These calculated values have been blurred a little, so none is exact.

The approximate DFT-r2SCAN functional places the work of separation with slabs frozen at the interface geometry for Al2O3 covered by largely disordered Sr3Ir, with 2 interfacial O atoms per nm² (remark: a learned potential made the glass) at about 2.61 J/m².
Applied to diffusion of the Mg_Be-Vac_Be complex in hexagonal BeO (P63mc, hexagonal, wurtzite, -2 charge state), approximate DFT-HSE06 gives the migration energy in the (0 0 1) plane as about 1.4 eV.
Property: work of separation with slabs frozen at the interface geometry; system: ZrO2 covered by largely disordered NbTl, with 2 interfacial O atoms per nm² (remark: a learned potential made the glass); approximate DFT-r2SCAN value: 2.13 J/m².
This section concerns Cl at the C position in beta-SiC, whose E(+2/+3) - E_VBM in approximate DFT-r2SCAN is about 1.01 eV.
With the approximate DFT-HSE06 functional, the maximum saddle-point energy of jumps in which the solute moves for diffusion of the Cl_O-Vac_O complex in monoclinic Al2O3 (C2/m, monoclinic, θ-phase, +1 charge state) (remark: At the highest saddle the closed shell isn't the lowest electronic state) works out to about 3.8 eV.
Next is a solid solution of tantalum in cobalt at a temperature of 700 K, where approximate DFT-r2SCAN puts the grain-boundary segregation free energy ΔG_seg at about -0.66 eV.
The approximate DFT-r2SCAN functional places the Em (3D) for Ga migration by the interstitial mechanism in Cu2O (Pn-3m, cuprite, charge +1) at about 1.31 eV.
The approximate DFT-r2SCAN data give the minimum computed energy of the pair at 5.51 Å relative to the pair at its shortest separation (total charge 0) for a pair made of Sr at the La position and Zr at the La position in hexagonal La2O3 as about 0.04 eV.
Question: For Ru migration by the interstitial mechanism in ZnS (F-43m, zinc-blende, charge 0, unpaired electrons: 2), what is the Em (3D) in approximate DFT-HSE06? Answer: 0.68 eV.
The predicted work of separation with slabs frozen at the interface geometry for HfSiO4 covered by crystalline Pt3Au (remark: a learned potential made the glass), using approximate DFT-r2SCAN, is 0.88 J/m².
